Rough figures, taken from calculations and perturbed at random

{"formula": "β-Ga2O3", "case": "complex of Ca substituting for Ga and Li at a Ga site", "xc": "approximate HSE06", "binding energy associated with Ca_Ga(-1) + Li_Ga(+1) → Ca_Ga–Li_Ga(0) [eV]": 1.65}
{"formula": "HfZrO4", "sg": "Pc", "case": "substitutional Al on the Hf site with Y substituting for Zr as its nearest neighbour, an ordered alloy", "xc": "approximate HSE06", "remark": "the host may rearrange around Al_Hf–Y_Zr(0)", "fixed-charge binding energy for Al_Hf(0) + Y_Zr(0) → Al_Hf–Y_Zr(0) [eV]": 1.27}
{"formula": "wurtzite GaN", "case": "C at a site normally held by N and a single H interstitial on neighbouring sites", "xc": "approximate HSE06", "binding energy at E_F = mid-gap [eV]": 0.93}
{"formula": "wurtzite AlN", "case": "Ge_Al-Zr_Al pair", "xc": "approximate HSE06", "fixed-charge binding energy (q = -1) [eV]": 1.74}